Values estimated by a neural network for known or invented materials (not simulated directly):

Crystal & Symmetry & Case & Theory & Remark & Result \\
\hline
LaBSb2 & I-42d & - & ML-HSE06+D3 & - & predicted energy band gap 0.0 eV \\
Bi(0001) on HfGeO$_4$(112) & - & - & ML-r2SCAN+rVV10 & this method failed a lab check & work of separation 0.7 J m-2 \\
cubic TiN(100)/cubic GaSb(110) & - & - & ML-r2SCAN+rVV10 with HSE06 band edges & this method failed a lab check & E$_c$ − E$_F$ at the interface 0.7 eV \\
Hg in Ni at 500 K & - & - & ML-r2SCAN meta-GGA & - & intergranular segregation free energy -0.8 eV \\
SrSb$_{15}$ (strontium antimonide) & #2 & - & ML-r2SCAN+rVV10 & - & predicted energy band gap 0.0 eV \\
amorphous Zn71Al29 oxide & - & - & ML-r2SCAN meta-GGA & a learned potential made the glass & ε(0) 11 \\
VIr3 & Pm-3m & (111) surface & an ML model of the study of adsorption in HSE06+D4 (starting from r2SCAN's structures) & - & energy change on hydrogen adsorption using the HSE06 hybrid functional with Grimme's D4 dispersion -0.9 eV \\
Sn4BiTe4Mo6P4 & R3m & (10-14) surface & ML-r2SCAN meta-GGA & - & specific surface energy 0.7 J m-2 \\
ScGe$_2$Te$_3$ & #71 & - & ML-r2SCAN+rVV10 & - & bulk elastic modulus 55 GPa \\
Mg & #217 & dilute Ge impurity & ML-r2SCAN meta-GGA & - & ΔH$_{sol}$ (elemental solute reference) -0.2 eV \\
Y$_3$HfS$_6$ (yttrium hafnium sulfide) & #1 & - & ML-r2SCAN meta-GGA & - & CBM effective mass 1.2 m₀ \\
Rh$_9$Ni$_{18}$Cu$_2$FeMg$_6$ & #156 & - & ML-r2SCAN meta-GGA & - & ΔE$_f$ -0.1 eV per atom \\
In(101) on BeAl2O4(100) (olivine structure) & - & - & ML-r2SCAN+rVV10 with HSE06 band edges & - & E$_c$ − E$_F$ at the interface 4.5 eV \\
NbSi$_3$/a-ZrO$_2$ stack, with 2 O/nm² at the interface & - & - & ML-r2SCAN meta-GGA & a learned potential made the glass; this method failed a lab check & EWF 3.9 eV \\
La4ErO7 & R-3m & (01-12) surface & ML-r2SCAN meta-GGA & - & E$_{vac}$ − E$_F$ 2.4 eV \\
cubic CdS(100) with a δ-Ni$_2$Si(101) overlayer & - & - & ML-r2SCAN+rVV10 & this method failed a lab check & work of separation 1.8 J m-2 \\
Cu & Fm-3m & dilute S solute & ML-r2SCAN meta-GGA & - & ΔH$_{sol}$ (elemental solute reference) 0.7 eV \\
Al$_{0.1875}$In$_{0.8125}$As/In$_{0.5}$Al$_{0.5}$As$_{0.75}$Sb$_{0.25}$ heterostructure, (001) orientation, at the in-plane lattice constant of InP & - & - & ML-HSE06 + SOC & this method failed a lab check & valence band lineup (In$_{0.8125}$Al$_{0.1875}$As measured from In$_{0.5}$Al$_{0.5}$As$_{0.75}$Sb$_{0.25}$) -0.1 eV \\
CdSnAs$_2$ (cadmium tin arsenide) & #122 & (110)-oriented surface & ML-RPBE & - & RPBE adsorption energy of H 0.1 eV \\
LaSn & Cmcm & - & ML-r2SCAN meta-GGA & - & plasma energy 2.8 eV \\
MgTe/GaP$_{0.6875}$As$_{0.3125}$ heterostructure, (001) orientation, at the in-plane lattice constant of InP & - & - & ML-HSE06 + SOC & this method failed a lab check & valence band lineup (MgTe measured from GaAs$_{0.3125}$P$_{0.6875}$) -0.5 eV \\
Cu$_3$Au(111) on ThO$_2$(111) & - & - & ML-r2SCAN+rVV10 & this method failed a lab check & work of separation 0.9 J m-2 \\
Mn3Te2S & Immm & - & ML-r2SCAN+rVV10 & - & shear elastic modulus 30 GPa \\
crystalline BeC on amorphous Al2O3 & - & - & ML-r2SCAN meta-GGA & a learned potential made the glass; this method failed a lab check & EWF 3.9 eV \\
stack with a mixed oxide of ytterbium (75%) and gallium (25%) between amorphous SiO$_2$ and amorphous HfO$_2$ & - & - & ML-r2SCAN meta-GGA & a learned potential made the glass; this method failed a lab check; the HfO2 is largely crystalline & ΔV$_{th}$ -0.18 V \\
Cmcm NbB(010) on R-3c AlF3(10-14) & - & - & ML-r2SCAN+rVV10 with HSE06 band edges & this method failed a lab check & E$_c$ − E$_F$ at the interface 3.2 eV \\
RbAuSe (rubidium gold selenide) & #63 & - & ML-r2SCAN+rVV10 & - & predicted energy band gap 2.2 eV \\
BeCdTeSe & R3m & - & ML-r2SCAN+rVV10 & - & shear elastic modulus 24 GPa \\
ZrRhAu5 & P4/mmm & (001) surface & ML-r2SCAN meta-GGA & - & E$_{vac}$ − E$_F$ 4.8 eV \\
intermetallic MnGa$_4$Al$_3$ & #229 & - & ML-r2SCAN, quasi-harmonic to first order & - & α$_V$/3 at 300 K (r2SCAN) 19 ×10⁻⁶ K⁻¹ \\
CoSn$_2$/O-terminated diamond(110) metal-semiconductor junction & - & - & ML-r2SCAN with HSE06 band edges & this method failed a lab check & E$_c$ − E$_F$ at the interface 3.8 eV \\
NbPoHS & P2221 & - & ML-r2SCAN+rVV10 & - & ΔE$_f$ -0.6 eV per atom \\